Values estimated by a neural network (not first-principles results):

We ran ML-r2SCAN on a-Si0.5Al0.35P0.1La0.05O1.85 (remark: a learned potential made the glass) and found that its static relative permittivity is 5.69.
We ran ML-r2SCAN on a-Te0.4Ga0.26Hf0.17Ti0.17O1.87 (remark: a learned potential made the glass) and found that its static relative permittivity is 16.8.